Estimated by a model fitted to DFT

rutile SnO2 in P42/mnm, complex of Nb at a site normally held by Sn and C occupying one O site at nearest-neighbour separation | surrogate HSE06 | binding energy (positive if they attract) (between neutral defects) 1.38 eV
4H-SiC, 1NN complex of Ti substituting for Si with a single Lu atom replacing Si | ML-predicted HSE06 | fixed-charge binding energy (q = 0) 0.15 eV
SiGe, ordered as zinc blende (the real alloy is random), Be_Ge-V_Ge complex | ML-HSE06 | Fermi-level-dependent binding energy at the valence band's top 0.87 eV
bixbyite In2O3 in Ia-3, Lu on In's site next to interstitial N | estimated HSE06 | binding energy evaluated at the conduction band's bottom 0.36 eV
beta-Si3N4, Mg_Si-Na_i complex | ML-predicted HSE06 | complex binding energy with E_F at the valence band's top 0.56 eV
alpha-Al2O3 in R-3c, Zr on Al's site next to interstitial F | ML-estimated HSE06 | equilibrium binding energy at the conduction band's bottom 0.41 eV
hexagonal GaN, F on the N site paired with a Be_i interstitial | ML-estimated HSE06 | neutral-state association energy 1.22 eV
cuprite Cu2O, missing copper atom beside zinc substituting for copper | ML-estimated HSE06 | pair binding energy (Zn_Cu(+1) + v_Cu(-1) → Zn_Cu–v_Cu(0)) 1.12 eV
bixbyite Y2O3, nearest-neighbour configuration of substitutional Ti on the Y site and the Te-on-O substitution | surrogate HSE06 | binding energy (positive if they attract) (Te_O(0) + Ti_Y(-1) → Te_O–Ti_Y(-1)) 1.26 eV
zinc-blende CdTe, Te vacancy beside Mg substituting for Cd | ML-predicted HSE06 | complex binding energy for total charge +2 0.05 eV
monoclinic HfO2, one Ag atom in place of a host Hf atom immediately neighbouring Hf substituting for O | ML-HSE06 | complex binding energy, Ag_Hf(-3) + Hf_O(+4) → Ag_Hf–Hf_O(+1) 4.63 eV
wurtzite AlN, O on N's site next to Re on Al's site | surrogate HSE06 | binding energy in the neutral charge state 2.01 eV
monoclinic ZrO2, nearest-neighbor pair of a silicon atom occupying a zirconium site and substitutional germanium on the zirconium sublattice | surrogate HSE06 | defect-pair binding energy for Ge_Zr(0) + Si_Zr(0) → Ge_Zr–Si_Zr(0) 0.61 eV
molybdenite (MoS2) in P63/mmc, nearest-neighbor pair of an O atom occupying a S site and La in place of one Mo atom | ML-estimated HSE06 | association energy for La_Mo(+1) + O_S(0) → La_Mo–O_S(+1) 0.94 eV
C in Fd-3m, Sn on C's site next to interstitial Mn | ML-HSE06 | binding energy of the +1 complex 0.72 eV
zinc-blende ZnTe, nearest-neighbour configuration of one Ca atom in place of a host Zn atom and N substituting for Te | ML-predicted HSE06 | binding energy (positive if they attract) (between neutral defects) 0.57 eV
2H-WSe2 in P63/mmc, Ti on W's site next to a vacancy of Se | ML-estimated HSE06 | neutral-state association energy 0.38 eV
MgO in Fm-3m, complex of the P_O substitutional defect and the Co_i defect at nearest-neighbour separation | estimated HSE06 | energy gain upon P_O(-1) + Co_i(-1) → P_O–Co_i(-2) 0.48 eV
silicon, Bi on the Si site next to interstitial Mn | ML-HSE06 | binding energy (positive if they attract) (Bi_Si(0) + Mn_i(0) → Bi_Si–Mn_i(0)) 0.44 eV
ceria (CeO2) in Fm-3m, interstitial H next to interstitial vanadium (V, which isn't a vacancy) | estimated hybrid DFT (HSE06) | binding energy (positive if they attract) (between neutral defects) 0.72 eV
zinc-blende GaAs, P on Ga's site next to Zn on Ga's site | surrogate HSE06 | binding energy at E_F = the valence band's top 0.62 eV
α-quartz SiO2 in P3221, Be on the Si sublattice immediately neighbouring a single Y atom replacing Si | ML-estimated HSE06 | binding energy associated with Be_Si(0) + Y_Si(+1) → Be_Si–Y_Si(+1) 2.89 eV
zinc-blende ZnSe in F-43m, Si_Zn substitutional defect next to Mn on the Zn sublattice | ML-HSE06 | stabilization energy of the pair in Mn_Zn(-1) + Si_Zn(+2) → Mn_Zn–Si_Zn(+1) 0.95 eV
β-Ga2O3, Al_Ga substitutional defect in the first coordination shell of a single Ni interstitial | ML-predicted HSE06 | complex binding energy, Al_Ga(0) + Ni_i(0) → Al_Ga–Ni_i(0) 0.05 eV